Surrogate-model predictions for known or invented materials (not calculations)

Within ML-r²SCAN shifted to the HSE06 gap, La3NO3 [Pnma] is found to have a direct-transition absorption coefficient α(589 nm) of 0 per μm.
triclinic TlGaCl5 [P-1] was studied in ML-r²SCAN+rVV10 shifted to the HSE06 gap, where its direct-transition absorption coefficient α(589 nm) equals 0 per μm.
Within ML-r²SCAN shifted to the HSE06 gap, ErCoH6 [R-3m] is found to have a direct-transition absorption coefficient α(589 nm) of 0 per μm.
Within ML-r²SCAN shifted to the HSE06 gap, monoclinic LiHfBiSe2S2 [C2] is found to have a direct-transition absorption coefficient α(589 nm) of 0 per μm.
NiNbCl6 [R-3] was studied in ML-r²SCAN shifted to the HSE06 gap, where its direct-transition absorption coefficient α(589 nm) equals 0 per μm.
triclinic Ag2SiBr6 [P-1] was studied in ML-r²SCAN+rVV10 shifted to the HSE06 gap, where its direct-transition absorption coefficient α(589 nm) equals 0 per μm.
CsSn2(PO4)3 [R-3c] was studied in ML-r²SCAN shifted to the HSE06 gap, where its direct-transition absorption coefficient α(589 nm) equals 0 per μm.
monoclinic SrHfMnSe4 [P21/m] was studied in ML-r²SCAN+rVV10 shifted to the HSE06 gap, where its direct-transition absorption coefficient α(589 nm) equals 2 per μm.
monoclinic Cu2HgGeSeS3 [Cm] was studied in ML-r²SCAN shifted to the HSE06 gap, where its direct-transition absorption coefficient α(589 nm) equals 12 per μm.
triclinic C22H28N2NiO10 [P-1] was studied in ML-r²SCAN+rVV10 shifted to the HSE06 gap, where its direct-transition absorption coefficient α(589 nm) equals 0 per μm.
Within ML-r²SCAN+rVV10 shifted to the HSE06 gap, hexagonal LiNaSiSeS2 [P63mc] is found to have a direct-transition absorption coefficient α(589 nm) of 0 per μm.
Within ML-r²SCAN shifted to the HSE06 gap, monoclinic Rb3Ca2BiO6 [C2/m] is found to have a direct-transition absorption coefficient α(589 nm) of 0 per μm.
rhombohedral UTe2F2 [R-3m] was studied in ML-r²SCAN shifted to the HSE06 gap + SOC, where its direct-transition absorption coefficient α(589 nm) equals 26 per μm.
cubic Na6ZnF8 [Fm-3m] was studied in ML-r²SCAN shifted to the HSE06 gap, where its direct-transition absorption coefficient α(589 nm) equals 0 per μm.
triclinic Ti4Cr2P6IrS24 [P-1] was studied in ML-r²SCAN+U shifted to the HSE06 gap, where its direct-transition absorption coefficient α(589 nm) equals 3 per μm.
monoclinic K2LaCeTe4 [P2/m] was studied in ML-r²SCAN+rVV10 shifted to the HSE06 gap, where its direct-transition absorption coefficient α(589 nm) equals 0 per μm.
Within ML-r²SCAN shifted to the HSE06 gap, monoclinic KAs [P21/c] is found to have a direct-transition absorption coefficient α(589 nm) of 11 per μm.
monoclinic LuZrO3Br [C2/m] was studied in ML-r²SCAN shifted to the HSE06 gap, where its direct-transition absorption coefficient α(589 nm) equals 0 per μm.
Within ML-r²SCAN+rVV10 shifted to the HSE06 gap, B19H16As2 [Pnma] is found to have a direct-transition absorption coefficient α(589 nm) of 0 per μm.
Within ML-r²SCAN+U shifted to the HSE06 gap, rhombohedral Ge3VSb2(PO4)6 [R3] is found to have a direct-transition absorption coefficient α(589 nm) of 0 per μm.
Within ML-r²SCAN+rVV10 shifted to the HSE06 gap, Sr4Y2Bi2Te5Se5 [P4/nmm] is found to have a direct-transition absorption coefficient α(589 nm) of 17 per μm.
trigonal Na2IrAgH6 [P-3m1] was studied in ML-r²SCAN shifted to the HSE06 gap, where its direct-transition absorption coefficient α(589 nm) equals 0 per μm.
CdB2SeS3 [P1] was studied in ML-r²SCAN shifted to the HSE06 gap, where its direct-transition absorption coefficient α(589 nm) equals 0 per μm.
triclinic C6H6I2Br2O [P-1] was studied in ML-r²SCAN+rVV10 shifted to the HSE06 gap, where its direct-transition absorption coefficient α(589 nm) equals 0 per μm.
Within ML-r²SCAN shifted to the HSE06 gap, tetragonal La4Si2O7Se3 [I41/amd] is found to have a direct-transition absorption coefficient α(589 nm) of 0 per μm.
monoclinic InSb2S4Cl [C2/m] was studied in ML-r²SCAN+rVV10 shifted to the HSE06 gap, where its direct-transition absorption coefficient α(589 nm) equals 0 per μm.
rhombohedral Rb4OsO6 [R-3c] was studied in ML-r²SCAN shifted to the HSE06 gap, where its direct-transition absorption coefficient α(589 nm) equals 0 per μm.
monoclinic LiNa3Cu2As2 [Pm] was studied in ML-r²SCAN shifted to the HSE06 gap, where its direct-transition absorption coefficient α(589 nm) equals 20 per μm.
Within ML-r²SCAN shifted to the HSE06 gap, monoclinic CeAcBeP3 [P21/m] is found to have a direct-transition absorption coefficient α(589 nm) of 33 per μm.
orthorhombic Fe2F7 [Pnna] was studied in ML-r²SCAN+U+rVV10 shifted to the HSE06 gap, where its direct-transition absorption coefficient α(589 nm) equals 0 per μm.
Within ML-r²SCAN shifted to the HSE06 gap, K2Ge(NH2)6 [R-3] is found to have a direct-transition absorption coefficient α(589 nm) of 0 per μm.
tetragonal Mg2LiH5 [I-42m] was studied in ML-r²SCAN shifted to the HSE06 gap, where its direct-transition absorption coefficient α(589 nm) equals 0 per μm.